A fitted model's guesses for known or invented materials (not first-principles results)

According to ML-r2SCAN meta-GGA, crystalline AlHf on an Al2O3 substrate (remark: a learned potential made the glass; this method failed a lab check) has an effective work function of 3.66 eV.

At the ML-r2SCAN meta-GGA level, crystalline Hf3Nb on amorphous HfSiO4 (remark: a learned potential made the glass; this method failed a lab check) shows an effective work function of 3.92 eV.

At the ML-r2SCAN meta-GGA level, crystalline MoC on a ZrO2 substrate, with 2 interfacial O atoms per nm² (remark: a learned potential made the glass; this method failed a lab check) shows an effective work function of 4.07 eV.

According to ML-r2SCAN meta-GGA, IrNi on a ZrO2 substrate, with 2 interfacial O atoms per nm² (remark: a learned potential made the glass; this method failed a lab check) has an effective work function of 4.87 eV.

At the ML-r2SCAN meta-GGA level, Os3Ta on an Al2O3 substrate (remark: a learned potential made the glass; this method failed a lab check) shows an effective work function of 4.34 eV.

According to ML-r2SCAN meta-GGA, largely disordered Pt3La on amorphous HfO2 with 7 O/nm² between them (remark: a learned potential made the glass; this method failed a lab check) has an effective work function of 5.13 eV.

According to ML-r2SCAN meta-GGA, largely disordered MgZn on an Al2O3 substrate (remark: a learned potential made the glass; this method failed a lab check) has an effective work function of 3.46 eV.

According to ML-r2SCAN meta-GGA, PtTi on amorphous HfSiO4 with 2 O/nm² between them (remark: a learned potential made the glass; this method failed a lab check) has an effective work function of 4.32 eV.

According to ML-r2SCAN meta-GGA, Tc3Ag on a HfO2 substrate (remark: a learned potential made the glass; this method failed a lab check) has an effective work function of 3.97 eV.

According to ML-r2SCAN meta-GGA, crystalline PtC on a HfO2 substrate (remark: a learned potential made the glass; this method failed a lab check) has an effective work function of 4.67 eV.

At the ML-r2SCAN meta-GGA level, Hf3Sb on a HfO2 substrate, with 2 interfacial O atoms per nm² (remark: a learned potential made the glass; this method failed a lab check) shows an effective work function of 3.50 eV.

At the ML-r2SCAN meta-GGA level, Mg3Ca on a SiO2 substrate (remark: a learned potential made the glass; this method failed a lab check) shows an effective work function of 3.08 eV.